Neural-network predictions for possibly hypothetical materials (not simulated directly)

In0.1875Al0.8125N/Mg0.1875Zn0.8125O on Al0.75Ga0.25N(0001) by ML-HSE06+SOC (remark: this method failed a lab check) -> conduction band step from In0.1875Al0.8125N to Mg0.1875Zn0.8125O -0.41 eV
junction between In0.25Al0.0625Ga0.6875As and MgS, strained to InP (001) by ML-HSE06+SOC (remark: this method failed a lab check) -> conduction band step from In0.25Al0.0625Ga0.6875As to MgS 1.01 eV
junction between AlSb and Cd0.875Mg0.125S0.4375Se0.5625, strained to GaSb (001) by ML-HSE06+SOC (remark: this method failed a lab check) -> conduction band step from AlSb to Cd0.875Mg0.125S0.4375Se0.5625 -1.14 eV
junction between In0.1875Ga0.8125P0.5Sb0.5 and In0.0625Al0.3125Ga0.625As, strained to GaAs (001) by ML-HSE06+SOC (remark: this method failed a lab check) -> conduction band step from In0.1875Ga0.8125P0.5Sb0.5 to In0.0625Al0.3125Ga0.625As -0.07 eV
junction between InxAl1−xAs (x = 0.875) and In0.625Al0.375As0.625P0.375, strained to ZnTe (001) by ML-HSE06+SOC (remark: this method failed a lab check) -> conduction band step from In0.875Al0.125As to In0.625Al0.375As0.625P0.375 0.48 eV
junction between AlxGa1−xAs (x = 0.8125) and AlAs, strained to InP (001) by ML-HSE06+SOC (remark: this method failed a lab check) -> conduction band step from Al0.8125Ga0.1875As to AlAs -0.06 eV
junction between Al0.625Ga0.375As0.5Sb0.5 and In0.125Ga0.875As0.125Sb0.875, strained to InP (001) by ML-HSE06+SOC (remark: this method failed a lab check) -> conduction band step from Al0.625Ga0.375As0.5Sb0.5 to In0.125Ga0.875As0.125Sb0.875 -0.31 eV
junction between GaP and GaAs1−xPx (x = 0.375), strained to Ge (110) by ML-HSE06+SOC (remark: this method failed a lab check) -> conduction band step from GaP to GaAs0.625P0.375 0.02 eV
junction between AlxGa1−xAs (x = 0.6875) and AlAs1−xPx (x = 0.8125), strained to GaAs (001) by ML-HSE06+SOC (remark: this method failed a lab check) -> conduction band step from Al0.6875Ga0.3125As to AlAs0.1875P0.8125 -0.54 eV
junction between In0.375Al0.375Ga0.25As and Al0.75Ga0.25As0.25Sb0.75, strained to In0.875Al0.125As (001) by ML-HSE06+SOC (remark: this method failed a lab check) -> conduction band step from In0.375Al0.375Ga0.25As to Al0.75Ga0.25As0.25Sb0.75 0.81 eV
junction between Si0.46875Ge0.5Sn0.03125 and Si, strained to Si0.59Ge0.41 (001) by ML-HSE06+SOC (remark: this method failed a lab check) -> conduction band step from Si0.46875Ge0.5Sn0.03125 to Si -0.43 eV
In0.875Al0.125Sb/In0.8125Al0.1875Sb on MgTe(110) by ML-HSE06+SOC (remark: this method failed a lab check) -> conduction band step from In0.875Al0.125Sb to In0.8125Al0.1875Sb 0.06 eV